Machine-learning estimates, not calculations

1. Immm RbO(001)/P6₃mc CdS(11-20) interface: surrogate r2SCAN+rVV10 work of separation 0.29 J/m²
2. P4/mmm PdHg(110)/Fm-3m Pb(111) interface: surrogate r2SCAN+rVV10 work of separation 1.5 J/m²
3. Fd-3m La₂Zr₂O₇(110)/Pnma ThSe₂(101) interface: surrogate r2SCAN+rVV10 work of separation 0.61 J/m²
4. Pnma ZrPtGe(101)/I4/m Ti₄O₅(101) interface: surrogate r2SCAN+rVV10 work of separation 3.38 J/m²